Estimates from a network trained on simulations for possibly hypothetical materials (not simulated directly).

crystal & space group & case & method & remark & result \\
\hline
SrPd$_{5}$(0001) on top of TiO$_{2}$(112) (I4$_{1}$/amd) & - & - & ML-r2SCAN+rVV10 & this method failed a lab check & work of separation 1.23 J m-2 \\
Sn(100) coating on LiCl(001) & - & - & ML-r2SCAN+rVV10 with HSE06 band edges & - & n-type barrier height 4.02 eV \\
Fm-3m ScS(100) on Fm-3m HoN(100) & - & - & ML-r2SCAN+rVV10 with HSE06 band edges & this method failed a lab check; 4f levels left out & n-type barrier height -0.32 eV \\
Ge$_{0.21875}$Si$_{0.78125}$/Ge$_{0.84375}$Si$_{0.15625}$ interface, strained to Si (110) & - & - & ML-HSE06 + spin-orbit coupling & this method failed a lab check & valence band offset E$_{v}$(Si$_{0.78125}$Ge$_{0.21875}$) − E$_{v}$(Si$_{0.15625}$Ge$_{0.84375}$) -0.67 eV \\
GaO$_{6}$Sm$_{3}$ & Cmc2$_{1}$ & - & ML-DFT (r2SCAN) & - & compression modulus 145 GPa \\
YRh/AlP(001) interface & - & - & ML-DFT (r2SCAN) & - & interfacial energy σ -0.03 J m-2 \\
Be$_{3}$N$_{5}$PSi & R3 & N self-interstitial & ML-PBE0 & further charges may be stable & acceptor level (0/−1) above E$_{v}$ 3.21 eV \\
amorphous SiO$_{2}$/HfO$_{2}$ stack with an oxide layer whose cations are 75% molybdenum and 25% tellurium & - & - & ML-DFT (r2SCAN) & a learned potential made the glass; this method failed a lab check; the HfO2 is largely crystalline & ΔV$_{th}$ -0.489 V \\
amorphous Al38Te40Se22 & - & - & ML-r2SCAN+rVV10 & a learned potential made the glass & E 29.9 GPa \\
Sc3CoC4 on Si(111), with segregated Zn & - & - & ML-DFT (r2SCAN) & - & interfacial energy σ 0.35 J m-2 \\
amorphous Nb66Sr34 oxide & - & - & ML-r2SCAN with HSE06's shift & a learned potential made the glass; this method failed a lab check & predicted Tauc gap energy E$_{T}$ 4.51 eV \\
ScZrSe2 & Imm2 & - & ML-DFT (PBEsol) & - & formation energy -1.51 eV per atom \\